Surrogate-model predictions for possibly hypothetical materials (not simulated directly).

Li₈Nb₂O₉ (lithium niobium oxide) [P1̄]; ML-DFT (r2SCAN); static relative permittivity: 20.2
Mn₃PdF₈ (manganese palladium fluoride) [R3̄]; ML-hybrid DFT (HSE06); ε_inf: 2.82
TaTe3 [Cmcm], (010) surface; an ML model of the study of adsorption in HSE06+D4 (starting from r2SCAN's structures); ΔE_H* (HSE06+D4): 0.41 eV
Ba₆Te₃Ru₄O₂₃ [P2₁2₁2]; ML-DFT (r2SCAN); average electron effective mass: 10.7 m₀